Mg2SiO4 (Pnma), Al on Mg's site by ML-HSE06 (remark: further charges may be stable) => ε(+/0) − Ev 6.60 eV
Sr2Ca3LaGa6 (Amm2) by ML-r2SCAN => Drude plasma energy ħΩ_p 2.58 eV